These calculated values have been blurred a little, so none is exact

Calculations on the (Sr_{Hf}–Al_{Hf}) defect complex in HfO2 in Pca2_1 with approximate HSE (remark: the host may rearrange around Al_Hf–Sr_Hf(0); the host may rearrange around Al_Hf–Sr_Hf(-1)) yield a (0/-1) thermodynamic transition level below the conduction band edge of 5.54 eV.